According to ML-r2SCAN+rVV10, the B-ended Ta2B (001)/Pd (111) interface (remark: this method failed a lab check) has a W_sep of 4.7 J/m^2.